monoclinic FrDyMo2O8 (space group P2/c)
functional: ML-DFT (r2SCAN)
vibrational free energy (100 K): 61.8 meV/atom

orthorhombic Zr3Nb2PtSn2 (space group Pna2_1)
functional: ML-DFT (r2SCAN)
resistivity times mean free path along worst axis: 37.8 ×10⁻¹⁶ Ω m²

orthorhombic La6NbZn2Ga4Ag9 (space group Pmn2_1)
functional: ML-DFT (r2SCAN)
lowest plasmon: 11.7 eV

monoclinic K2LaReN4 (space group P2)
functional: ML-DFT (r2SCAN)
electron mass (along c): 1.62 m_e

cubic LuTaRu2 (space group Fm-3m)
functional: ML-DFT (r2SCAN)
bulk over shear modulus: 2.07

I41/amd HfSiO4(110) on Fd-3m MgCu2(111), fit 3
functional: ML-r²SCAN+rVV10
shortest distance across: 1.96 Å

Sc6NGa2 (space group Pnnm)
functional: ML-DFT (r2SCAN)
interband ε2 (0.75 eV): 30.7

Ti6SbBa4 (space group R-3)
functional: ML-DFT (r2SCAN)
permittivity at 633 nm (ε1): 0.6

tetragonal NbAuCo2 (space group P4/mmm)
functional: ML-DFT (r2SCAN)
plasmonic quality −ε1/ε2 at 633 nm: 0.01

CuPd(110) on Si-ended W5Si3(110) (W5Si3 structure)
functional: ML-r²SCAN+rVV10
spacing: 1.54 Å

tetragonal Ag2VSi2 (space group P4/mbm)
functional: ML-DFT (r2SCAN)
permittivity at 633 nm (ε1): 6.0

monoclinic La17Mg7InGe28Pd21Ru (space group C2/m)
functional: ML-DFT (r2SCAN)
transverse sound speed: 2.40 km/s